# Learned estimates of DFT results for real and hypothetical materials

1. amorphous Ge15Si4Te56Se25 (at.%): ML-r2SCAN+rVV10 (remark: a learned potential made the glass) gravimetric density 4.99 g/cm3
2. amorphous Co54Zr35B11: ML-r²SCAN (remark: a learned potential made the glass) gravimetric density 7.63 g/cm3
3. amorphous (SiO2)0.761(B2O3)0.068(Al2O3)0.068(ZnO)0.102: ML-r2SCAN+rVV10 (remark: a learned potential made the glass) gravimetric density 2.41 g/cm3
4. amorphous Co86B9Ta5: ML-r²SCAN (remark: a learned potential made the glass) gravimetric density 9.40 g/cm3
5. amorphous W40B40Al20: ML-r²SCAN (remark: a learned potential made the glass) gravimetric density 11.49 g/cm3
6. amorphous Fe89Hf3P8 (at.%): ML-r²SCAN (remark: a learned potential made the glass) gravimetric density 7.77 g/cm3
7. amorphous (ZnO)0.69(In2O3)0.19(WO3)0.119: ML-r2SCAN+rVV10 (remark: a learned potential made the glass) gravimetric density 6.39 g/cm3
8. amorphous Sr0.97B0.03O0.23N0.53: ML-r2SCAN+rVV10 (remark: a learned potential made the glass) gravimetric density 3.95 g/cm3
9. amorphous Bi0.67Si0.33O0.67N0.67: ML-r2SCAN+rVV10 (remark: a learned potential made the glass) gravimetric density 6.85 g/cm3
10. amorphous (BaO)0.91(ZrO2)0.09: ML-r2SCAN+rVV10 (remark: a learned potential made the glass) gravimetric density 5.45 g/cm3
11. amorphous (La2O3)0.414(SrO)0.496(Ta2O5)0.09: ML-r2SCAN+rVV10 (remark: a learned potential made the glass) gravimetric density 5.94 g/cm3
12. amorphous Ta32Ga29N39 (at.%): ML-r²SCAN (remark: a learned potential made the glass) gravimetric density 9.89 g/cm3
13. amorphous B58Si42 oxide: ML-r2SCAN+rVV10 (remark: a learned potential made the glass) gravimetric density 2.05 g/cm3
14. amorphous Si0.81P0.19O1.23N0.58: ML-r2SCAN+rVV10 (remark: a learned potential made the glass) gravimetric density 2.56 g/cm3
15. amorphous Ge24Si8Se36S32 (at.%): ML-r2SCAN+rVV10 (remark: a learned potential made the glass) gravimetric density 3.25 g/cm3
16. amorphous (Sc2O3)0.271(HfO2)0.496(Al2O3)0.233: ML-r2SCAN+rVV10 (remark: a learned potential made the glass) gravimetric density 5.84 g/cm3